Estimates, from a fitted model

We take the ML-estimated in-plane lattice constant of Tb0.6Ti0.4B2 [P6/mmm] to be 5.15 Å. We take the ML-estimated in-plane lattice constant of B2Pt0.01W0.99 [P6/mmm] to be 3.34 Å. We take the ML-estimated in-plane lattice constant of PrSb0.06Ga2.94Cu [I4mm] to be 4.10 Å. We take the ML-estimated in-plane lattice constant of W0.85Mo0.15S2 [P63/mmc] to be 3.99 Å.